Surrogate-model predictions

tetragonal CrO2(100) grown on trigonal SiTe2(01-11) was studied in surrogate r²SCAN+rVV10, where its work of separation equals 0.69 J/m². tetragonal FePt(101) grown on cubic Ag2O(110) was studied in surrogate r²SCAN+rVV10 (remark: this method failed a lab check: work of separation), where its work of separation equals 2.32 J/m². tetragonal CuAu(001) grown on trirutile MgSb2O6(001) was studied in surrogate r²SCAN+rVV10 (remark: this method failed a lab check: work of separation), where its work of separation equals 2.6 J/m². Within surrogate r²SCAN+rVV10, orthorhombic Zr3AlN(010) grown on tetragonal MoSi2(001) is found to have a work of separation of 4.17 J/m².